AuSnF (#5) by ML-DFT-PBEsol => shear modulus 18.1 GPa
CaNiCoS(PS4)2 (Pm) by ML-r2SCAN+U => hole mass 2.92 m_e